Approximate values from a learned model for possibly hypothetical materials.

KNaY2F8 (Pmmm); ML-HSE; predicted band gap 9.15 eV
CaLa2SnO6 (01-12) (R3); ML-r2SCAN+rVV10; surface energy 1.22 J/m²
glassy cobalt-iron-boron (84 at.% Co, 12 at.% Fe and 4 at.% B); ML-r²SCAN (remark: a learned potential made the glass; the modulus is about 15% above a fully relaxed glass's); E 156 GPa
La-Si-Al-O glass (cation ratio La:Si:Al = 51:39:10); ML-r²SCAN (remark: a learned potential made the glass); predicted electronic band gap taking tail states into account 4.48 eV
NiSi2(110) contact to 1L-PdSe2; ML-r2SCAN+rVV10; unrelaxed W_sep 1.46 J/m²
C2/c CaGa4O7(100) on Cmc2_1 Al4CO4(010); ML-r2SCAN+rVV10 with HSE06 band edges; valence band offset E_v(CaGa4O7) − E_v(Al4CO4) -0.46 eV
a-LaPO4–Ga2AsP interface; ML-r2SCAN with hybrid band edges (remark: a learned potential made the glass; this method failed a lab check); electron barrier height 2.92 eV
TcIn2 (110) (I4/mmm); ML-r²SCAN; vacuum work function 4.18 eV
interface of GaSb with In0.1875Al0.8125As0.5625Sb0.4375 on InAs(001); ML-HSE06 + spin-orbit coupling (remark: this method failed a lab check); valence band offset E_v(GaSb) − E_v(In0.1875Al0.8125As0.5625Sb0.4375) 0.60 eV
SrY2F8 (P4/mmm); ML-r²SCAN; electron effective mass 0.76 m_0
Bi2Po3S6 (P-4); ML-r²SCAN; E_f -0.19 eV/atom
Nb2ZnGaAu2 (R-3m); ML-r²SCAN; B_0 160 GPa